Estimates for ideal, clean interfaces

Crystal & Functional & Remark & Interface separation energy [J/m2] \\
\hline
cubic LaRu₂ (100)/B20 PdGa (100) interface & surrogate r2SCAN+rVV10 & - & 2.82 \\
pyrochlore bismuth ruthenate (100)/cubic TmAu (110) interface & surrogate r2SCAN+rVV10 & - & 3.57 \\
trigonal SrZn₂P₂ (0001)/orthorhombic red lead (100) interface & surrogate r2SCAN+rVV10 & - & 0.76 \\
fcc silver (100)/hexagonal Sc₅Si₃ (101̄0) interface & surrogate r2SCAN+rVV10 & - & 2.36 \\
P63/mmc Ho(0001) on R-3m Ba3Nb2O8(0001) & surrogate r2SCAN+rVV10 & this method failed a lab check: work of separation & 1.2 \\
hexagonal Ti₂AlC (0001)/α-Ga (001) interface & surrogate r2SCAN+rVV10 & - & 3.71 \\
hexagonal magnesium (101̄1)/cubic zinc aluminate (110) interface & surrogate r2SCAN+rVV10 & this method failed a lab check: work of separation & 1.57 \\
tetragonal HfSiS (001)/hexagonal molybdenum mononitride (101̄0) interface & surrogate r2SCAN+rVV10 & - & 1.16 \\
hexagonal molybdenum monocarbide (101̄1)/orthorhombic magnesium tetraboride (100) interface & surrogate r2SCAN+rVV10 & this method failed a lab check: work of separation & 3.11 \\
rhombohedral RbDyS₂ (112̄0)/hexagonal CaIn₂P₂ (0001) interface & surrogate r2SCAN+rVV10 & - & 1.09 \\
tetragonal zinc silicon arsenide (110)/antiperovskite Na₃OCl (110) interface & surrogate r2SCAN+rVV10 & - & 0.65 \\
B2 VTc (111)/hexagonal Sr₃GaN₃ (0001) interface & surrogate r2SCAN+rVV10 & this method failed a lab check: work of separation & 3.34 \\
hexagonal Ti₂AlC (0001)/cubic scandium monosulfide (100) interface & surrogate r2SCAN+rVV10 & - & 2.53 \\
I4/mmm TiAl3(112) on Fd-3m LaNi2(100) & surrogate r2SCAN+rVV10 & - & 3.23 \\
Fm-3m LaS(100) on I-42m Cu2CdGeTe4(001) & surrogate r2SCAN+rVV10 & this method failed a lab check: work of separation & 1.25 \\
bcc chromium (100)/orthorhombic LaAsTe (101) interface & surrogate r2SCAN+rVV10 & this method failed a lab check: work of separation & 1.52 \\